A neutral Co vacancy in BaCo2Sn2 in I4/mmm, #139 (Co-rich conditions) was studied in ML-DFT-r2SCAN, where its defect formation enthalpy ΔH_f equals 0.16 eV.